Output of a DFT surrogate for known or invented materials (not calculations).

compound	space group	system	method	remark	result
wurtz-stannite ZnCu2GeSe4(001) surface	-	-	ML-DFT (r2SCAN)	-	mean of the two principal surface stresses (tension positive) 0.06 N/m
MoTaSe2O2	No. 187	-	ML-r2SCAN+D4	-	lowest energy among non-FM spin configurations, referenced to FM 1 meV per magnetic atom
VAlO4	No. 12	vanadium vacancy defect (Va_V)	ML-hybrid DFT (HSE06)	further charges may be stable	donor ionization energy (+/0) 2.50 eV
SnAlIn	No. 129	-	ML-DFT (r2SCAN)	-	unscreened plasma energy of the conduction electrons 8.12 eV